ML estimates

orthorhombic AgCuS (silver copper sulfide) (Pnma) was studied in ML-r²SCAN+rVV10, where its energy distance from the lowest conduction band to the next equals 0.4 eV.
Within ML-r²SCAN+U+rVV10 shifted to the HSE06 gap, rhombohedral CrLaI<sub>3</sub>Br<sub>3</sub> (R3m) is found to have a birefringence Δn at 589 nm of 0.16.